Machine-learning estimates for known or invented materials.

Ag3Sc [P-6m2] | ML-DFT-r2SCAN | plasma frequency 4.88 eV